Estimates for ideal, clean interfaces

We ran estimated r2SCAN+rVV10 on Au(111) on SiO2(100) (rutile structure) (remark: this method failed a lab check: a work of adhesion's change between two substrates) and found that its work of separation is 0.39 J m⁻².